Learned estimates of DFT results for possibly hypothetical materials

Task: estimate the ML-DFT (r2SCAN) result for HfN4Sc4(110) surface (C2/m, #12).
Answer: surface energy per unit area 2.0 J m⁻²